- amorphous S0.63Si0.24As0.13: ML-DFT-HSE06 (remark: a learned potential made the glass) predicted E_gap (excl. tail states) 3.38 eV
- amorphous Ge22S58Se20: ML-r2SCAN+D3 (remark: a learned potential made the glass) predicted E_gap (excl. tail states) 2.23 eV
- amorphous S28Si72: ML-DFT-HSE06 (remark: a learned potential made the glass) predicted E_gap (excl. tail states) 2.22 eV
- amorphous Ti0.57Si0.29Sr0.14O1.86: ML-DFT-HSE06 (remark: a learned potential made the glass) predicted band gap (tail states included) 4.31 eV
- amorphous S44Sr38Sc18 oxide: ML-DFT-HSE06 (remark: a learned potential made the glass) predicted band gap (tail states included) 5.44 eV
- amorphous As0.44Ge0.33Si0.2Sb0.03: ML-DFT-HSE06 (remark: a learned potential made the glass) predicted E_gap (excl. tail states) 1.70 eV
- amorphous silicon scandium oxynitride (Sc/(Si+Sc) = 0.05, N/(N+O) = 0.32): ML-DFT-HSE06 (remark: a learned potential made the glass) predicted band gap (tail states included) 4.38 eV
- amorphous Si0.66Al0.31Sr0.03O1.81: ML-DFT-HSE06 (remark: a learned potential made the glass) predicted band gap (tail states included) 5.83 eV